| formula | space group | system | theory | remark | result |
|---|---|---|---|---|---|
| Dy2O3 | Ia-3 | manganese-on-dysprosium substitution (Mn_Dy) | ML-r²SCAN with HSE06 band edges | further charges may be stable; 4f levels left out | transition level above valence band (0/-1) 2.9 eV |
| NaBaP | P-1 | - | ML-DFT (r2SCAN) | - | bulk modulus 32 GPa |